Surrogate-model predictions

Crystal; Method; Remark; Work of separation (WoS) [J m⁻²]
TiNiSn (110) (F-43m)/ZnIn2Te4 (100) (I-4) interface; ML-predicted r2SCAN+rVV10; -; 1.6
LaMg3 (111) (Fm-3m)/Hf (0001) (P6_3/mmc) interface; ML-predicted r2SCAN+rVV10; -; 2.51
Cu (111) (Fm-3m)/TbMg (100) (Pm-3m) interface; ML-predicted r2SCAN+rVV10; -; 2.69
I4/mmm TiGa3(001) on P-6m2 MoC(10-10); ML-predicted r2SCAN+rVV10; -; 4.15
SrSe (100) (Fm-3m)/RuTe2 (100) (Pa-3) interface; ML-predicted r2SCAN+rVV10; -; 0.46
I4/mmm TiAl3(112) on Fm-3m SrTe(100); ML-predicted r2SCAN+rVV10; this method failed a lab check: work of separation; 0.7
TiIr3 (100) (Pm-3m)/Co2MnGe (100) (Fm-3m) interface; ML-predicted r2SCAN+rVV10; -; 6.22
P-6m2 ZrTe(10-11) on I222 Ag2BaSnS4(100); ML-predicted r2SCAN+rVV10; this method failed a lab check: work of separation; 1.63